These calculated values have been blurred a little, so none is exact.

Going by approximate r2SCAN meta-GGA, the barrier to migration in the [0 0 1] direction for migration of the nickel interstitial in orthorhombic disilicon dinitride oxide (Cmc21, orthorhombic, charge state 0) should be 0.89 eV.
The approximate HSE06 with spin–orbit coupling prediction for the change in electron Schottky barrier height of S for Si in the film (site 1, with 2 Ti and 4 Si as neighbours) at a contact of amorphous Ti0.50Si0.50 on Si, wide sample 4 is about 0.06 eV.
Based on approximate r2SCAN meta-GGA, the relative energy when substituting for Si in the first Si atomic layer (main interface site = 0) for Te in place of Ge or Si at the interface of Si on Si0.75Ge0.25(001) (1.66×10¹⁴ per cm²) (remark: the alloy is an ordered stand-in) is estimated at 0.01 eV.
What does approximate r2SCAN meta-GGA give for the E(solute at interface) − E(solute in bulk AlAs) of AlAs on GaAs(001) with Cu incorporated interstitially at the interface (sheet concentration of 0.78×10¹⁴ atoms/cm²)? about 0.03 eV.
According to approximate HSE06 hybrid DFT, the Eb for Ca(Zr) (q = -2) + N(O) (q = +2) -> (Ca(Zr)-N(O)) (q = 0) (energy released on pairing) for nitrogen at the oxygen position neighboring calcium at the zirconium position in monoclinic zirconium dioxide (P21/c, monoclinic) (remark: the host may rearrange around Ca_Zr–N_O(0)) equals 1.5 eV.
Entry for zirconium at the yttrium position neighboring zirconium at the yttrium position in cubic yttria (Ia-3, cubic): approximate HSE06 hybrid DFT metastable (+/0) CTL above the VBM = about 5.14 eV.
